Lu5CN4 in P4/nmm, no. 129 was studied in ML-r2SCAN, where its ΔH_f equals -1.67 eV atom⁻¹.

Within ML-r2SCAN, YIn on a Si(001) substrate is found to have an interfacial energy of 0.01 J m⁻².

The W–Ti exchange defect in Ti2TeW3O16 in P21, no. 4 (charge: 0) was studied in ML-r2SCAN+rVV10, where its formation energy of a close antisite pair equals 0.78 eV.

a TeS2Cl2(110) slab in I41md, no. 109 was studied in ML-r2SCAN, where its ionization potential equals 6.53 eV.

Mn3Rb2O4 in Ibam, no. 72 (at 300 K) was studied in ML-r2SCAN, where its isotope-pure lattice thermal conductivity (LTC) equals 2.22 W m⁻¹ K⁻¹.

the interface between Sb3Pd and a-HfSiO4, interfacial oxygen 4.5 nm⁻² was studied in ML-r2SCAN (remark: a learned potential made the glass; this method failed a lab check), where its effective workfunction Φ_eff equals 5.28 eV.

Within ML-r2SCAN, H in Ag at 500 K is found to have a free energy of grain boundary segregation of 0.00 eV.

AgTaO3/AgNbO3 on AgSbO3(001) was studied in an ML model of a dielectric-dependent hybrid with spin–orbit coupling (remark: this method failed a lab check), where its valence band step from the second layer to the first layer equals -0.24 eV.

Within ML-r2SCAN, a KCs2C6N9(10-10) slab in P63/m, no. 176 (from the bulk band edges) is found to have an ionization potential of 5.80 eV.

NbB2 on SiGe(110) was studied in ML-r2SCAN, where its interfacial energy equals 1.24 J m⁻².

Within ML-r2SCAN+rVV10, C34H35N3O2 in P1, no. 1 is found to have an average electron effective mass of 9.0 m_e.

C11H7ClN4O in P-1, no. 2 was studied in ML-r2SCAN+rVV10, where its average electron effective mass equals 6.2 m_e.

Within ML-r2SCAN+rVV10, Ti8Bi4As2Ir6S13 in Fmm2, no. 42 (remark: without LO-TO splitting) is found to have a highest Γ-point phonon frequency of 450 cm-1.

Within ML-r2SCAN+rVV10 with HSE06 band edges, Sb(0001) on a BN(110) (zinc blende type) substrate is found to have a Schottky barrier Φ_n of 2.41 eV.

Within ML-r2SCAN+rVV10 with HSE06 band edges, the SiO2(10-10) (P3221)/VFeSb(110) (F-43m) heterointerface is found to have a valence band step from the substrate to the film of -3.73 eV.

a La2Sr3(001) slab in P-1, no. 2 was studied in ML-r2SCAN, where its vacuum work function equals 2.59 eV.

Within ML-r2SCAN, a neutral Y vacancy in BaYZn4 in Immm (Y-rich) is found to have an E_f of 2.78 eV.

Within ML-r2SCAN with HSE06 band edges, Nb3Sn on a β-Ga2O3(-201) substrate (remark: this method failed a lab check) is found to have a Schottky barrier Φ_n of -0.01 eV.

a CuSe2Br(010) slab in C2221, no. 20 was studied in ML-r2SCAN+rVV10, where its specific surface energy equals 0.19 J m⁻².

AlY3Si3 in P1, no. 1 was studied in ML-r2SCAN+rVV10, where its compression modulus equals 91 GPa.

Within ML-r2SCAN+rVV10, amorphous Zn78In11Si6Sn5 oxide (remark: a learned potential made the glass) is found to have a Young's modulus of 96 GPa.

BiSr2RbO5 in P21/c, no. 14 was studied in ML-HSE06, where its predicted band gap E_g equals 2.96 eV.

a SnZr2CaS6(111) slab in C2/m, no. 12 was studied in ML-r2SCAN+rVV10, where its ionization potential equals 5.64 eV.

Substitutional tungsten on the niobium site (W_Nb) in Nb2Ba2O7 in Cmc21, no. 36 (in the growth that favours it most) was studied in ML-r2SCAN with HSE06 band edges (remark: further charges may be stable), where its formation energy ΔE_f with the Fermi level at the center of the bandgap equals -1.42 eV.